## Ca18Si2Pt15Au (Immm)
ML-r2SCAN results
B_0: 73 GPa

## amorphous Si60Al36Mg4 oxide
ML-r2SCAN results
remark: a learned potential made the glass
static k value: 5.2

## rhombohedral Bi3Se4(0001) deposited on cubic AlP(110)
ML-r2SCAN+rVV10 results
remark: this method failed a lab check
work of separation W_sep: 0.4 J/m^2

## Ta9O glass (mass density 2.423 g cm⁻³)
ML-r2SCAN+rVV10 results
remark: a learned potential made the glass
formation energy: 0.0 eV/atom

## LaZn on 4H-SiC(0001)
ML-r2SCAN with HSE06 band edges results
remark: this method failed a lab check
electron injection barrier: 1.2 eV

## Y4Ga2Ag11Pt9 (P-3m1)
ML-rev-vdW-DF2 results
E_form: -0.5 eV/atom

## Sn3Zn on amorphous ZrO2
ML-r2SCAN results
remark: a learned potential made the glass; this method failed a lab check
gate electrode EWF: 4.2 eV

## crystalline Ta3TiP4 on amorphous HfO2 with 4.5 O/nm² between them
ML-r2SCAN results
remark: a learned potential made the glass; this method failed a lab check
gate electrode EWF: 4.5 eV

## P63/mmc MoS2(0001) on R-3m B6P(01-12)
ML-r2SCAN+rVV10 with HSE06 band edges results
valence band step from B6P to MoS2: 1.5 eV

## Cu4SnV4 (P2/m)
ML-r2SCAN+rVV10 results
predicted band gap: 0.0 eV

## 1L PtS2 in contact with Ir(111)
ML-r2SCAN+rVV10 results
work per unit area to rigidly separate the interface: 1.8 J/m^2

## Pnma ScAlO3(001) on P-4m2 AlInSb2(112) [zincblende (110)]
ML-r2SCAN+rVV10 results
remark: this method failed a lab check
work of separation W_sep: 1.0 J/m^2